These calculated values have been blurred a little, so none is exact

- monoclinic hafnium dioxide (P2₁/c, monoclinic), Cuᵢ–La(Hf): approximate hybrid DFT (HSE06) complex binding energy (positive if bound) for neutral defects 4.61 eV
- 4H-carborundum (P6₃mc, hexagonal), O(C)–Ge(Si): approximate hybrid DFT (HSE06) complex binding energy (positive if bound) for neutral defects 0.11 eV
- hafnium zirconate (HfZrO₄) (Pc, monoclinic), W(Hf)–Al(Hf), modeled as an ordered alloy: approximate hybrid DFT (HSE06) complex binding energy (positive if bound) for Al(Hf)[−] + W(Hf)[−] -> (Al(Hf)-W(Hf))[2−] 0.11 eV
- indium gallium zinc oxide (InGaZnO₄) (P2/m, monoclinic), Sn(In)–Li(Zn), modeled as an ordered alloy: approximate hybrid DFT (HSE06) complex binding energy (positive if bound) for neutral defects 2.81 eV
- diamond cubic Si (Fd-3m), C on Si's site next to P on Si's site: approximate hybrid DFT (HSE06) complex binding energy (positive if bound) for C(Si)[0] + P(Si)[+] -> (C(Si)-P(Si))[+] -0.9 eV
- wurtzite AlN (P63mc), O on N's site next to S on N's site: approximate hybrid DFT (HSE06) complex binding energy (positive if bound) for neutral defects 1.25 eV
- corundum (aluminium oxide), Si(Al)–C(O): approximate hybrid DFT (HSE06) complex binding energy (positive if bound) for C(O)[2−] + Si(Al)[−] -> (C(O)-Si(Al))[3−] 1.28 eV
- boron nitride (BN) (F4̄3m, cubic), V(B)–C(N): approximate hybrid DFT (HSE06) (remark: C_N–v_B(-3) may not be converged; C_N–v_B can rearrange into a lower defect; v_B(-3) may not be converged) complex binding energy (positive if bound) for Fermi level at the conduction band minimum -3.17 eV
- alpha-quartz silicon dioxide (P3₂21, trigonal), Mg(Si)–Al(Si): approximate hybrid DFT (HSE06) (remark: Al_Si–Mg_Si(-3) may not be converged) complex binding energy (positive if bound) for Al(Si)[−] + Mg(Si)[2−] -> (Al(Si)-Mg(Si))[3−] -1.72 eV
- monoclinic gallia, Mg(Ga)–Be(Ga): approximate hybrid DFT (HSE06) complex binding energy (positive if bound) for Be(Ga)[0] + Mg(Ga)[0] -> (Be(Ga)-Mg(Ga))[0] 0.5 eV
- cubic gallium(III) arsenide, S(As)–S(As): approximate hybrid DFT (HSE06) (remark: the host may rearrange around S_As–S_As(0)) complex binding energy (positive if bound) for S(As)[+] + S(As)[+] + 2 e⁻ -> (S(As)-S(As))[0] -0.29 eV
- hexagonal gallium(III) nitride, V(Ga)–O(N): approximate hybrid DFT (HSE06) complex binding energy (positive if bound) for O(N)[+] + V(Ga)[2−] -> (O(N)-V(Ga))[−] 2.54 eV